Estimates, from a fitted model

Table. ML-estimated highest Raman-active frequency [cm⁻¹].
Mn0.77Fe0.23CO3 | 1500
Pnma CsTeSiN | 1300
cubic Ni2MnF6 (Fm-3m) | 520
S2CuBr | 400
Fm-3m Eu0.92Ba0.08Te | 120
trigonal Fe2Ag3SbO6 (P3112) | 660
LuCuN3 | 1100
Na6Fe2Ge4SeO16 | 880
R3m InS0.57Te0.43 | 270
Tb1.8Eu0.2O3 | 610
BiS3F15 | 880
K3TeAs3O11 | 940
GdBe2H7 | 1900
cubic K2HfBr6 (potassium hexabromohafnate) (Fm-3m) | 230
Rb3ZnCl5 | 270
monoclinic Na0.2K0.8VOF4 (P21/c) | 990
BaSeF | 360
Y3Cr5O12 | 730
Cs2LiInF6 | 520
cubic Rb2MoCl6 (Fm-3m) | 350
Sr2PrFeO5 | 670
P4332 Li2.3Mn3Ni0.7O8 | 660
Gd2O2CLi2 | 670
As2Pd3S8 | 480
cubic K3VSe4 (I-43m) | 370
CsSe2 | 260
Pr0.25Ti4.75Ge3 | 360
orthorhombic CaNiPb (Pnma) | 210
BaCu(AsO4)(OH) | 1900
hexagonal VAgS2 (P63/mmc) | 390
Co(SO3)2·2H2O | 2900
Hf0.5Zr0.5SiO4 | 1000